Machine-learning estimates for materials that may not exist:

Compound, Space group, Theory, Remark, Highest phonon wavenumber at q = 0 (without LO–TO splitting) [cm⁻¹]
Fe2SiNiWO9, Pc, ML-DFT-r2SCAN, without LO-TO splitting, 933